Estimates from a network trained on simulations (not first-principles results).

a-Ge–Si–As–Se–S (20 at.% Ge, 11 at.% Si, 20 at.% As, 9 at.% Se and 40 at.% S); an ML model of a learned potential; density 3.1 g/cm³
orthorhombic B5 C3 N2 (Immm); ML-r²SCAN, quasi-harmonic to first order; mean linear thermal expansion at 300 K by r2SCAN 3 10⁻⁶/K